Learned estimates of DFT results for real and hypothetical materials (not first-principles results)

Task: estimate the ML-r2SCAN+rVV10 result for amorphous Ga44Zr26La18Ti12 oxide (remark: a learned potential made the glass).
Answer: gravimetric density 5.3 g/cm3